Within ML-r2SCAN+rVV10 with HSE06 band edges, the interface between Rh(111) and LaPO4(010) is found to have an n-SBH of 3.99 eV.

the interface between Rh(001) and SrF2(111) was studied in ML-r2SCAN+rVV10 with HSE06 band edges, where its n-SBH equals 3.85 eV.

the interface between Pd(111) and brookite-type TiO2(001) was studied in ML-r2SCAN+rVV10 with HSE06 band edges, where its n-SBH equals 1.07 eV.

the interface between CoAl(110) and β-gallia-type Ga2O3(010) was studied in ML-r2SCAN+rVV10 with HSE06 band edges, where its n-SBH equals 0.75 eV.

Zn(0001) on Si2N2O(010) (sinoite structure) was studied in ML-r2SCAN+rVV10 with HSE06 band edges, where its n-SBH equals 4.06 eV.

CuZn(110) on MgF2(100) (rutile structure) was studied in ML-r2SCAN+rVV10 with HSE06 band edges, where its n-SBH equals 2.70 eV.

the interface between Pt(111) and BaO(001) was studied in ML-r2SCAN+rVV10 with HSE06 band edges, where its n-SBH equals 2.10 eV.

Within ML-r2SCAN+rVV10 with HSE06 band edges, the interface between Ti(0001) and YAlO3(010) is found to have an n-SBH of 3.14 eV.

the interface between Re(0001) and YVO4(110) was studied in ML-r2SCAN+rVV10 with HSE06 band edges, where its n-SBH equals 0.45 eV.

Within ML-r2SCAN+rVV10 with HSE06 band edges, the interface between TiN(001) and KBr(001) is found to have an n-SBH of 1.36 eV.

Within ML-r2SCAN+rVV10 with HSE06 band edges, the interface between Ni(001) and Li2SiO3(100) is found to have an n-SBH of 3.04 eV.

the interface between CuAu(101) and CaSnO3(001) was studied in ML-r2SCAN+rVV10 with HSE06 band edges, where its n-SBH equals 1.07 eV.